Surrogate-model predictions

Formula; Method; Separation work [J/m2]
Mo2B (101)/ScGe2 (010); ML-estimated r2SCAN+rVV10; 3.9